Within ML-PBEsol, Zr3CBiN(10-10) (P-3m1) is found to have a work function of 3.48 eV.
Within ML-r2SCAN+rVV10, amorphous Si94Fe6 oxynitride with 59% N (remark: a learned potential made the glass) is found to have a density of 2.93 g/cm³.
Within ML-r2SCAN+rVV10, R3m MoS2(0001) on I4/mmm Ca2ZnN2(001) (remark: this method failed a lab check) is found to have a work of separation of 0.66 J/m².
NiSb2O6 (P-31m) was studied in ML-r2SCAN+U, where its estimated band gap equals 2.58 eV.
Within ML-r2SCAN+rVV10, Mn3Pd2 (C2/m) is found to have an energy of formation of -0.39 eV per atom.
Within ML-HSE06 + SOC, a GaP0.125As0.875/In0.1875Ga0.8125As0.1875P0.8125 heterostructure (substrate: GaAs(001)) (remark: this method failed a lab check) is found to have a hole barrier from the first layer into the second of 0.25 eV.
B2Pt2S7 (Fd-3m) was studied in ML-r2SCAN, where its static permittivity equals 12.4.
Within ML-r2SCAN with HSE06 band edges, Br on O's site in P4ON6 (Pnnm) (remark: further charges may be stable) is found to have a transition level above valence band (+1/0) of 2.80 eV.
Within ML-r2SCAN+rVV10, SrIn2Sn6Se4S10 (I-4) (at 300 kelvin) is found to have an isotopically pure lattice thermal conductivity of 0.47 W/(m K).
Within ML-r2SCAN, Y3B5O12(0001) (R3) is found to have a surface energy of 0.97 J/m².
SiC(100) (F-43m) with a cubic TaC(100) overlayer, fit 2 was studied in ML-r2SCAN+rVV10 (remark: this method failed a lab check), where its work of separation equals 3.62 J/m².
amorphous Ge40S37Te23 was studied in ML-r2SCAN (remark: a learned potential made the glass), where its static dielectric constant equals 14.8.